Estimated by a model fitted to DFT

V2GaC (10-10) on AlWO4 (20-1)
functional: ML-estimated r2SCAN+rVV10
remark: this method failed a lab check: work of separation
work per unit area to separate the interface into two free surfaces: 1.73 J m-2

Cu3Au (100) on HfMo2 (110)
functional: ML-estimated r2SCAN+rVV10
work per unit area to separate the interface into two free surfaces: 4.21 J m-2

Fd-3m Si(100) on P4/nmm BaHCl(001)
functional: ML-estimated r2SCAN+rVV10
work per unit area to separate the interface into two free surfaces: 0.42 J m-2

Pm-3m SrHg(100) on R-3m Ca2PI(10-14)
functional: ML-estimated r2SCAN+rVV10
remark: this method failed a lab check: work of separation
work per unit area to separate the interface into two free surfaces: 0.65 J m-2

V (110) in contact with Mo-terminated SrMoO3 (001) (cubic perovskite structure)
functional: ML-estimated r2SCAN+rVV10
remark: this method has passed no lab check, and failed one on pairs that react
reversible work per unit area to separate the interface into two free surfaces: 3.87 J m-2

Ti3SiC2 (10-12) on TaMoN (001)
functional: ML-estimated r2SCAN+rVV10
work per unit area to separate the interface into two free surfaces: 2.6 J m-2

MgAu (100) on MgPd (110)
functional: ML-estimated r2SCAN+rVV10
work per unit area to separate the interface into two free surfaces: 2.22 J m-2

RbNdO2 (0001) on Ge (110)
functional: ML-estimated r2SCAN+rVV10
work per unit area to separate the interface into two free surfaces: 0.43 J m-2

Ta3B2 (110) on Ti3B4 (001)
functional: ML-estimated r2SCAN+rVV10
work per unit area to separate the interface into two free surfaces: 4.26 J m-2

TaN (10-10) [P-6m2] on CaZn2P2 (0001)
functional: ML-estimated r2SCAN+rVV10
remark: this method failed a lab check: work of separation
work per unit area to separate the interface into two free surfaces: 0.66 J m-2

I4/mcm Co2B(110) on Fd-3m HfW2(111)
functional: ML-estimated r2SCAN+rVV10
work per unit area to separate the interface into two free surfaces: 5.23 J m-2

Nb4O5 (100) on Nb2B3 (010)
functional: ML-estimated r2SCAN+rVV10
work per unit area to separate the interface into two free surfaces: 4.29 J m-2

CuSe2 (010) on Nb5Ge3 (110)
functional: ML-estimated r2SCAN+rVV10
work per unit area to separate the interface into two free surfaces: 3.35 J m-2

Pm-3m ThTe(100) on Fm-3m NdTe(100)
functional: ML-estimated r2SCAN+rVV10
work per unit area to separate the interface into two free surfaces: 1.58 J m-2

Pm-3m TbHg(110) on P6/mmm AlB2(10-11)
functional: ML-estimated r2SCAN+rVV10
work per unit area to separate the interface into two free surfaces: 2.37 J m-2

Cu2CdSiSe4 (010) on CaO2 (001)
functional: ML-estimated r2SCAN+rVV10
work per unit area to separate the interface into two free surfaces: 0.32 J m-2

Pm-3m TiRe(110) on I-42d CuInTe2(110)
functional: ML-estimated r2SCAN+rVV10
remark: this method failed a lab check: work of separation
work per unit area to separate the interface into two free surfaces: 2.41 J m-2

CaAg (001) on ZrGe2 (010)
functional: ML-estimated r2SCAN+rVV10
work per unit area to separate the interface into two free surfaces: 2.27 J m-2

Ag3Sn (001) on YPO4 (110)
functional: ML-estimated r2SCAN+rVV10
remark: this method failed a lab check: work of separation
work per unit area to separate the interface into two free surfaces: 0.47 J m-2

TiSb2 (101) on AlAs (110)
functional: ML-estimated r2SCAN+rVV10
remark: this method failed a lab check: work of separation
work per unit area to separate the interface into two free surfaces: 0.99 J m-2

Cu2CdSnTe4 (001) on GaSb (110)
functional: ML-estimated r2SCAN+rVV10
work per unit area to separate the interface into two free surfaces: 0.36 J m-2

In (001) on NbIr (101)
functional: ML-estimated r2SCAN+rVV10
work per unit area to separate the interface into two free surfaces: 2.42 J m-2

P4/mmm PdHg(110) on Fm-3m YH2(111)
functional: ML-estimated r2SCAN+rVV10
work per unit area to separate the interface into two free surfaces: 1.74 J m-2

Ni3P (110) on CoAl (111)
functional: ML-estimated r2SCAN+rVV10
work per unit area to separate the interface into two free surfaces: 3.75 J m-2